crystal	symmetry	case	method	remark	result
InGaP (31.25% In)/AlGaAs (56.25% Al) interface, pseudomorphic on In$_{0.3125}$Al$_{0.6875}$P(001)	-	-	ML-HSE06 + spin-orbit coupling	this method failed a lab check	hole barrier from the first layer into the second -0.2 eV
Sr6ScAl(BO3)6	R-3	N on O's site	ML-HSE06	further charges may be stable	transition level above valence band (+1/0) 0.8 eV
Sn$_{2}$PaTiO$_{6}$	P1	-	ML-r²SCAN+U	-	estimated band gap 1.1 eV
ordered BaTe$_{0.2}$S$_{0.8}$	Immm	-	ML-r²SCAN and r²SCAN+rVV10	-	electronic permittivity 4.6
fcc copper	-	dilute Mn impurity	ML-r2SCAN	-	heat of solution from its element 0.2 eV
SrLaB12	P4/mmm	-	ML-HSE06	-	estimated band gap 0.0 eV
BePt(BO$_{3}$)$_{2}$	P$\bar{1}$	T = 300 K	ML-r²SCAN+U	-	isotopically pure lattice thermal conductivity 38 W/(m K)
GaAs0.9375P0.0625/Al0.9375Ga0.0625As on In0.36Ga0.64As(110)	-	-	ML-HSE06 + spin-orbit coupling	this method failed a lab check	electron barrier from the first layer into the second 0.6 eV
MoNi$_{4}$/GaAs(001)	-	-	ML-r2SCAN	-	interface energy 0.9 J/m²
CuAu(101) on Sb2O3(100) (valentinite structure)	-	-	ML-r²SCAN+rVV10	this method failed a lab check	work of separation 0.5 J/m²
YMgNi$_{4}$Sn$_{2}$ (103) surface	I4mm	-	ML-r2SCAN	-	surface energy 1.2 J/m²
FrBrO3	Pnma	-	ML-r2SCAN	-	hole mass 7 m_e
ditantalum nitride (Ta$_{2}$N)	P$\bar{3}$1m	-	ML-r2SCAN	-	mean linear thermal expansion at 300 K 5 ppm/K
ordered Ge$_{0.25}$Si$_{0.75}$S$_{2}$	P3$_{2}$21	sulfur-site fluorine, growth conditions giving the lowest defect formation energy	ML-r²SCAN with HSE06 band edges	further charges may be stable	formation energy with Fermi level in mid gap 1.3 eV
TlAgCd$_{2}$Sb$_{2}$Te$_{6}$	R3	temperature: 300	ML-r2SCAN	-	mean lattice thermal conductivity with one isotope of each element at 300 K by the Boltzmann equation in r2SCAN 0.27 W/(m K)
ReRuIr2	P-6m2	(10-11) surface	ML-r2SCAN	-	surface energy 3.3 J/m²
NiZnO$_{2}$(OH)	Cmc2$_{1}$	-	ML-r²SCAN+U	-	hole mass 2.4 m_e
Ti$_{2}$ZrCo$_{9}$ (01$\bar{1}$2) surface	R$\bar{3}$m	-	ML-r2SCAN	-	surface energy 2.4 J/m²
Ag$_{27}$Te$_{73}$ glass (at.%)	-	-	ML-r²SCAN+rVV10	a learned potential made the glass	density 6.8 g/cm³
AlWS$_{2}$Cl$_{4}$	C2/m	-	ML-r²SCAN+U+rVV10	-	formation energy -1.2 eV per atom
CoAl(110) in contact with VN(001) (rock salt structure)	-	-	ML-r²SCAN+rVV10	this method failed a lab check	work of separation 2.1 J/m²
ZnO–Ga$_{2}$O$_{3}$–In$_{2}$O$_{3}$ glass (81.7 mol% ZnO, 10.1 mol% Ga$_{2}$O$_{3}$, 8.3 mol% In$_{2}$O$_{3}$)	-	-	ML-r²SCAN+rVV10	a learned potential made the glass	Young's modulus 95 GPa
NaTa$_{6}$O$_{15}$F	Amm2	-	ML-r2SCAN	-	hole mass 2.7 m_e
ordered Hf$_{0.5}$Ti$_{0.5}$O$_{2}$	P1	-	ML-r2SCAN	-	hole mass 4 m_e
Sc$_{2}$Cu$_{3}$Ag$_{3}$S$_{8}$	P2$_{1}$/m	copper interstitial migration, path: the easiest	ML-r²SCAN on a learned potential's paths	-	migration barrier 0.3 eV
NiAl2GeO6	Pna21	(120) surface	ML-r²SCAN+U	-	surface energy 1.6 J/m²
SnPdF6	R-3	F vacancy	ML-DD-RSH-CAM	further charges may be stable	transition level above valence band (0/-1) 6.1 eV
iridium (Ir)	Fm$\bar{3}$m	dilute Co impurity	ML-r2SCAN	-	heat of solution from its element 0.1 eV
CuAlSnSe$_{4}$	I$\bar{4}$	selenium-site nitrogen, growth conditions giving the lowest defect formation energy	ML-r²SCAN+rVV10 with HSE06 band edges	further charges may be stable	formation energy with Fermi level in mid gap 2.8 eV
PdIn2Se4	P1	-	ML-HSE06	-	estimated band gap 1.2 eV
Cs$_{2}$HgSb$_{4}$S$_{8}$ (2$\bar{1}$0) surface	P$\bar{1}$	-	ML-r²SCAN+rVV10	-	ionization energy 4.9 eV
LaY2MgCo	P4/mmm	-	ML-PBEsol	-	estimated band gap 0.0 eV